# Output of a DFT surrogate (not simulated directly)

ML-r²SCAN run on Y2Pd4ZnSi3 (P-4m2) finished: interband ε2 (1.5 eV) = 15.2
ML-r2SCAN shifted to the HSE06 gap run on K5VO4F2 (Amm2) finished: birefringence at long wavelengths = 0.0108
ML-r2SCAN+rVV10 run on orthorhombic CrB(010)/tetragonal NbP(001) interface, coincidence cell 2 finished: contact potential = 0.19 eV
ML-r²SCAN run on Be2C3In2N9P (R-3c) finished: highest polar longitudinal frequency = 2200 cm-1
ML-r²SCAN run on B2CrIr5Mg2 (P4/mbm) finished: Debye temperature = 413 K
ML-r2SCAN+U run on ordered Ba0.25Sr0.75Cu2As2O6 (P222) finished: largest spin moment within a sphere = 0.66 μB
ML-r²SCAN run on Mo2ReW2 (Pmmn) finished: magnetisation = 0.022 T
ML-r2SCAN+rVV10 and r2SCAN run on Cs2WSe4 (P-42m) finished: largest longitudinal g = 90 mV m/N
ML-r²SCAN run on CuGe3Ir2 (P4/mmm) finished: highest plasma frequency = 5.46 eV
ML-r²SCAN run on Hf6ZnGa (P-6m2) finished: states at Fermi level = 0.63 per eV per atom
ML-r2SCAN+rVV10 shifted to the HSE06 gap run on C2H6PtSBr4 (P-1) finished: onset of direct absorption at 10 per μm = 3.00 eV
ML-r2SCAN+rVV10 run on F2Hf2Ni (I4/mmm) finished: density = 10.8 g/cm³
ML-r²SCAN run on 4H-Ba0.5Sr0.5MnO3 finished: Curie Weiss temperature = -486 K
ML-r²SCAN run on In2La2Pd3Pt (P3m1) finished: daylight through a 10 nm film = 46.1 %
ML-r²SCAN run on TiMoNiCu (Pmmm) finished: elastic constant (C33) = 285 GPa
ML-r²SCAN run on BaCoNi (P4/mmm) finished: Young's modulus = 31.5 GPa
ML-r2SCAN+rVV10 run on Al4Si3O12 (I-42d) finished: estimated least direct gap slope with log volume = -7.72 eV
ML-r²SCAN run on AsAuBe4C2 (P-6m2) finished: elastic constant (C12) = 100 GPa
ML-r²SCAN run on YErZn4 (F-43m) finished: reflectance (633 nm) = 70.4 %
ML-r²SCAN run on Al3K2Na4O12Tl3 (Cmm2) finished: electron mass (along c) = 0.45 m_e
ML-r²SCAN run on Nb2Ir (I-4) finished: lowest plasmon = 14.3 eV
ML-r2SCAN, against HSE06's band edges run on InK9La2O9 (P21/c), V_O center finished: defect's deepest level, from the nearer band edge = 1.15 eV
ML-r2SCAN + spin-orbit coupling run on NH4CH2NPt2 (Pca21) finished: valence spin splitting = 31.39 meV
ML-r2SCAN+rVV10 run on ZrTeSe (P3m1) finished: sunlight absorbed by an opaque piece = 56.4 %